Predictions of a model fitted to DFT (not simulated directly):

At the ML-r2SCAN level, Ga3SiSr3 (C2/m, #12) shows a r.m.s. Fermi speed of 3.86 ×10⁵ m/s. According to ML-r2SCAN, BGa5Rh6 (Cmmm, #65) has a r.m.s. Fermi speed of 5.93 ×10⁵ m/s. According to ML-r2SCAN, SrTaNiAs2 (I-4m2) has a r.m.s. Fermi speed of 2.94 ×10⁵ m/s. At the ML-r2SCAN level, Ge9Hf4Mg2Zn4 (P-6m2, #187) shows a r.m.s. Fermi speed of 5.93 ×10⁵ m/s. According to ML-r2SCAN, Mg9Zr6Ta2In3Os20 (R-3m) has a r.m.s. Fermi speed of 3.19 ×10⁵ m/s. At the ML-r2SCAN level, Mg2O (P6_222, #180) shows a r.m.s. Fermi speed of 6.91 ×10⁵ m/s. According to ML-r2SCAN, Al7Zn6 (R-3m, #166) has a r.m.s. Fermi speed of 11.9 ×10⁵ m/s. At the ML-r2SCAN level, MnNbRh6 (P4/mmm, #123) shows a r.m.s. Fermi speed of 3.88 ×10⁵ m/s. According to ML-r2SCAN, GeS3Y6 (P2_1/m, #11) has a r.m.s. Fermi speed of 2.19 ×10⁵ m/s. At the ML-r2SCAN level, Sr2CaAg3 (Fmmm) shows a r.m.s. Fermi speed of 5.84 ×10⁵ m/s. According to ML-r2SCAN, BaOs4Sb12 (Cm, #8) has a r.m.s. Fermi speed of 2.20 ×10⁵ m/s. At the ML-r2SCAN level, V2Cu3Sn2 (R3m) shows a r.m.s. Fermi speed of 3.03 ×10⁵ m/s.